Surrogate-model predictions

At the surrogate HSE06 level, the Fe_Zn-Ta_Zn complex in zinc-blende ZnS (remark: shallow levels aren't counted) shows a (0/-1) level measured from the valence band maximum of 3.07 eV.
At the ML-HSE06 level, a complex of beryllium replacing an aluminum atom and tungsten replacing an aluminum atom in theta-Al2O3 (C2/m) (remark: shallow levels aren't counted) shows a +2/+1 level relative to the VBM of 2.3 eV.
At the ML-predicted HSE06 level, Mn substituting for Hf and the W-on-Zr substitution side by side in Hf0.5Zr0.5O2 in hafnia's polar orthorhombic form, with Hf and Zr in alternate (001) planes (remark: shallow levels aren't counted) shows an energy of the -4/-5 transition above the valence band top of 5.39 eV.
At the ML-predicted HSE06 level, In-site Ga with an adjacent In vacancy carrying total charge -3 in In2O3 (Ia-3) (bixbyite) shows a migration enthalpy of 2.13 eV.
According to ML-predicted HSE06, the O_Te-P_Te pair in zinc-blende CdTe has a pair binding energy for a Fermi level at the conduction band's bottom of 0.1 eV.
According to ML-estimated HSE06, the Be_Zr-Cl_O complex in monoclinic ZrO2 (remark: shallow levels aren't counted) has a thermodynamic +3/+1 level above the valence band of 0.7 eV.
According to ML-predicted HSE06, Ca on Hf's site next to interstitial Be in m-HfO2 (remark: shallow levels aren't counted) has a transition level below conduction band (0/-2) of 0.79 eV.
At the ML-HSE06 level, F on C's site next to interstitial Li in 4H-SiC (P63mc) (remark: shallow levels aren't counted) shows a location of ε(+1/0) above the valence band edge of 2.25 eV.
At the ML-estimated HSE06 level, the C_O-Si_Sn pair in rutile SnO2 (P42/mnm) (remark: shallow levels aren't counted) shows a depth of the +6/+4 level below the CBM of 1.77 eV.
At the surrogate HSE06 level, bismuth migration by the interstitial mechanism in Y3Al5O12 (Ia-3d) (garnet, charge +1) shows a migration barrier of 0.92 eV.
At the estimated r2SCAN level, the +2 state of Zr interstitial in GaSb (zinc-blende) shows a migration barrier of 1.53 eV.
According to ML-HSE06, As on Si's site next to interstitial C in α-quartz SiO2 has a binding energy (positive if they attract) (Fermi level at the valence band's top) of -2.06 eV.
According to estimated HSE06, Ga on P's site next to Ga on P's site in zinc-blende InP has a binding energy for Ga_P(-1) + Ga_P(-1) → Ga_P–Ga_P(-2) of 0.32 eV.
According to estimated HSE06, a Cu atom occupying a Ge site paired with interstitial Mn in rutile GeO2 (P42/mnm) (remark: shallow levels aren't counted) has a transition level above valence band (0/-1) of 2.17 eV.
According to surrogate HSE06, S at a site normally held by Si adjacent to Ni at an interstitial site in silicon has a binding energy (positive if they attract) (Fermi level at the valence band's top) of 0.05 eV.
At the estimated HSE06 level, a B_Mg substitution paired with interstitial Co in MgO (Fm-3m) shows a neutral-state association energy of 2.59 eV.
According to ML-HSE06, a complex of Nb substituting for Ga and a H_i interstitial in InGaZnO4 (P2/m) (an ordered alloy) (remark: shallow levels aren't counted) has a thermodynamic charge transition level (+3/+1) from the valence band of 2.93 eV.
According to surrogate r2SCAN, the Ga_Au-V_Au pair in Au (fcc) has a diffusion barrier of 0.45 eV.
At the ML-HSE06 level, a vacant Ga site immediately neighbouring the N_i defect in wurtzite GaN (remark: shallow levels aren't counted) shows a transition level above valence band (0/-1) of 2.23 eV.
According to ML-estimated HSE06, a single Sn atom replacing In directly beside Ge occupying one Ga site in CuAu-I ordered InGaAs2 (P-4m2) (an ordered alloy) has a fixed-charge binding energy for Ge_Ga(+1) + Sn_In(+1) → Ge_Ga–Sn_In(+2) of -0.28 eV.
According to ML-predicted HSE06, As on O's site next to Zr on Si's site in sinoite (Si2N2O) has a defect-pair binding energy for As_O(+2) + Zr_Si(0) + h⁺ → As_O–Zr_Si(+3) of 1.8 eV.
According to estimated HSE06, a nearest-neighbor pair of strontium replacing a gallium atom and nitrogen replacing an arsenic atom in ZB GaAs (remark: shallow levels aren't counted) has a thermodynamic 0/-1 level above the valence band of 0.11 eV.
According to estimated HSE06, Nb_i, q = 0 in zinc-blende ZnSe has a long-range migration barrier of 1.13 eV.
According to ML-HSE06, a nearest-neighbor pair of a N_i interstitial and a La atom occupying a Sn site in romarchite (SnO) has a stabilization energy of the pair in La_Sn(+1) + N_i(+1) → La_Sn–N_i(+2) of 0.17 eV.